Estimated by a model fitted to DFT

When LaZn5(10-10)/LiF(100) is calculated with surrogate r2SCAN+rVV10 (remark: this method failed a lab check: work of separation), the ideal work of separation is 0.58 J/m².